A machine-learned model estimated all of the following values to approximate the stated functional; they are not calculations or measurements. Some random noise has been added.

The ML-predicted HSE06 prediction for the pair binding energy (energy of the isolated neutral defects minus that of the neutral pair) of a complex of Bi at a site normally held by Si and the Ni interstitial at nearest-neighbour separation in SiGe, ordered as zinc blende (the real alloy is random) is 0.4 eV.
Using ML-predicted HSE06, we find that the interstitial binding energy (relative to the existing neutral cluster and a distant neutral interstitial, positive if bound) for an extra Cu atom between lattice sites bound to the vacancy-centred SeV cluster in germanium is 3.08 eV.
The ML-predicted r2SCAN result for the bulk-to-interface transfer energy (dopant energy at the best interface site minus that in the semiconductor) of an interface between Ti3Cu4 and Si(110) containing one Be atom in place of a host Si atom (remark: an idealized interface) is about -1.3 eV.
Within the ML-predicted HSE06 approximation, the neutral-pair binding energy (positive when the pair is more stable than its separate neutral parts) for a single In atom replacing Si adjacent to the Fe-on-Si substitution in SiGe, ordered as zinc blende (the real alloy is random) takes the value 0.38 eV.
If you need the segregation energy (best interface site versus semiconductor bulk, negative values favour pile-up) for the TaRu/Si(111) interface with Mg occupying one Si site (remark: an idealized interface), ML-predicted r2SCAN gives -3.1 eV.
The binding energy (energy released when two neutral defects form a neutral pair) that ML-predicted HSE06 assigns to bulk 2H-WSe2 containing a single La atom replacing W and Sb at a site normally held by W as nearest neighbours is about 0.8 eV.
For one Mn atom in an interstitial position at the junction of NbNi3 and Si(001) (remark: an idealized interface), the segregation energy (minimum dopant energy over interface sites minus its energy within the semiconductor) at the ML-predicted r2SCAN level of theory is -1.24 eV.
